Q: What does ML-r2SCAN+rVV10 give for ZrO2 (100) [Pca2_1] covered by CoGe (100) [C2/m] (remark: this method failed a lab check)?
A: The work of separation (WoS) is 1.3 J/m².

Task: estimate the ML-r2SCAN+rVV10 result for GeSe (100) [Pnma] covered by C (0001) [P6_3/mmc] (remark: this method failed a lab check).
Answer: work of separation (WoS) 0.3 J/m²

Task: estimate the ML-DD-RSH-CAM result for Al on P's site in Mg3AlP3 (space group Pnma) (remark: further charges may be stable).
Answer: trap level Et − Ev (0/-1) 1.0 eV

Q: What does ML-HSE06 hybrid DFT give for F6 Rb1 V1 Zn1 (space group Imma, orthorhombic)?
A: The predicted bandgap is 3.7 eV.

Q: What does ML-r2SCAN+rVV10 give for Ba4RuH10 (space group Cmmm) (remark: without LO-TO splitting)?
A: The highest-frequency Γ mode without LO–TO splitting is 1613 cm-1.

Q: What does ML-r2SCAN meta-GGA give for Ga3 Gd1 Ru1 (space group Pm-3m, cubic) (remark: without LO-TO splitting)?
A: The highest-frequency Γ mode without LO–TO splitting is 235 cm-1.

Task: estimate the ML-r2SCAN meta-GGA result for amorphous aluminum-yttrium-silicon-carbon (31 at.% Al, 23 at.% Y, 4 at.% Si and 42 at.% C) (remark: a learned potential made the glass).
Answer: dens. 4.2 g/cm3

Task: estimate the ML-r2SCAN+rVV10 result for dilute-limit Pd incorporation in Bi (space group C2/m, monoclinic).
Answer: dissolution energy from the elemental solute 0.2 eV

Q: What does ML-r2SCAN+rVV10 with HSE06 band edges give for CuZn (110) in contact with baryte-structured BaSO4 (001)?
A: The n-type Schottky barrier is 4.2 eV.

Task: estimate the ML-r2SCAN meta-GGA result for the (110) Fe2 O5 surface (space group I-4, tetragonal).
Answer: ΔE_ads(OOH) at the r²SCAN level 4.3 eV

Task: estimate the ML-r2SCAN+rVV10 result for R-3m MoB2(10-14) on P212121 As2O5(100) (remark: this method failed a lab check).
Answer: work of separation (WoS) 3.0 J/m²

Task: estimate the ML-HSE06 hybrid DFT result for the (001) surface of YBO3 (space group Pnma) (from the bulk band edges).
Answer: ionization potential (IP) 6.7 eV

Task: estimate the ML-r2SCAN meta-GGA result for Al2 In1 N3 (space group P4_2/mnm, tetragonal).
Answer: predicted bandgap 2.3 eV

Task: estimate the ML-PBEsol with spin–orbit coupling result for LaGa3 (space group Pm-3m).
Answer: electron-phonon resistivity at 300 K 27 micro-ohm cm

Task: estimate the ML-r2SCAN meta-GGA result for Ca2 F1 O3 Tl1 (space group P4/nmm, tetragonal).
Answer: predicted bandgap 1.1 eV

Task: estimate the ML-r2SCAN, quasi-harmonic to first order result for Ga6 Ni5 (space group Immm, orthorhombic).
Answer: direction-averaged linear expansion coefficient αL(300 K) computed with the r2SCAN functional 15 ppm/K

Q: What does ML-r2SCAN+rVV10 give for Rb4NaNp3InS9 (space group R-3m)?
A: The formation energy per atom is -1.7 eV atom⁻¹.

Task: estimate the ML-r2SCAN meta-GGA result for AcBiThO6 (space group C2) (remark: without LO-TO splitting).
Answer: highest-frequency Γ mode without LO–TO splitting 603 cm-1

Q: What does ML-r2SCAN+rVV10 with HSE06 band edges give for a Ru (0001) contact to single-layer PtS2 (remark: this method failed a lab check)?
A: The n-type Schottky barrier is 1.3 eV.

Q: What does ML-r2SCAN+U give for As1 Ba1 Cr1 O6 (space group P312, trigonal)?
A: The hole effective mass is 4 mₑ.

Q: What does ML-r2SCAN+rVV10 with HSE06 band edges give for a film of Co2MnAl (110) [Fm-3m] on La2Zr2O7 (110) [Fd-3m] (remark: this method failed a lab check)?
A: The n-type Schottky barrier is 2.1 eV.

Q: What does ML-r2SCAN meta-GGA give for a VAu2 contact to diamond (001)?
A: The specific interfacial energy is 3.9 J/m².

Q: What does ML-HSE06 hybrid DFT give for C1 Ca1 La2 N4 (space group I4/mmm, tetragonal)?
A: The predicted bandgap is 1.5 eV.

Task: estimate the ML-HSE06 hybrid DFT result for As9 La3 Sb1 Sr3 (space group Pm, monoclinic).
Answer: predicted bandgap 0.0 eV